Machine-learning estimates, not calculations

[ML-predicted r2SCAN+rVV10] HfSi2(021) deposited on BaTe3(101) (remark: this method failed a lab check: work of separation): work of separation = 0.9 J/m²
[ML-predicted r2SCAN+rVV10] AuSn(10-11) deposited on HfSe2(0001) (remark: this method failed a lab check: work of separation): work of separation = 0.5 J/m²
[ML-predicted r2SCAN+rVV10] Pt(001)–Si-terminated V3Si(111) interface (remark: this method has passed no lab check, and failed one on pairs that react): work of separation = 5.3 J/m²
[ML-predicted r2SCAN+rVV10] LiCoO2(10-14) deposited on Mg2NF(100): work of separation = 1.1 J/m²
[ML-predicted r2SCAN+rVV10] NbP(101) deposited on NiB(111): work of separation = 2.8 J/m²
[ML-predicted r2SCAN+rVV10] Mo2C(010) deposited on Mg2Sn(110) (remark: this method failed a lab check: work of separation): work of separation = 2.6 J/m²
[ML-predicted r2SCAN+rVV10] Al(111)–NiGe(011) interface (remark: this method has passed no lab check, and failed one on pairs that react): work of separation = 2 J/m²
[ML-predicted r2SCAN+rVV10] I4/mcm Nb5Si3(101) on Pm-3m TmTl(110): work of separation = 2.7 J/m²
[ML-predicted r2SCAN+rVV10] Gd3GaO6(110) deposited on GaSb(110): work of separation = 0.5 J/m²
[ML-predicted r2SCAN+rVV10] Y2BiO2(001) deposited on SiSe2(110) (remark: this method failed a lab check: work of separation): work of separation = 2 J/m²
[ML-predicted r2SCAN+rVV10] Mo2N(101) deposited on Cs(100): work of separation = 1.1 J/m²
[ML-predicted r2SCAN+rVV10] Pm-3m RuAl(100) on P6/mmm YB2(10-11): work of separation = 5 J/m²